Estimates from a network trained on simulations for known or invented materials.

| Crystal | Symmetry | Theory | Estimated band gap [eV] |
|---|---|---|---|
| rhombohedral PaLiI6 | R-3m, rhombohedral | ML-HSE06 | 2.2 |